Surrogate-model predictions

compound; space group; system; functional; result
3C-carborundum; F-43m, cubic; complex of a vanadium-on-Si substitution and a Cl-on-Si substitution; surrogate HSE; binding energy (EF at midgap, energy released on pairing) 0.74 eV
monoclinic HfO2; P21/c; Ca on Hf's site next to Se on O's site; surrogate HSE; binding energy ((Ca_{Hf}–Se_{O})⁴⁺ formed from Ca_{Hf}⁰ + Se_{O}⁴⁺, energy released on pairing) 2.92 eV